Estimated by a model fitted to DFT

{"formula": "PdCoO2(01-12) on top of Ga2Te5(100)", "xc": "surrogate r2SCAN+rVV10", "remark": "this method failed a lab check: work of separation", "interface separation energy [J m-2]": 0.6}